ML-r2SCAN meta-GGA gives Nb2IrTe [P4/mmm] a formation energy with spin-orbit coupling of -0.4 eV/atom.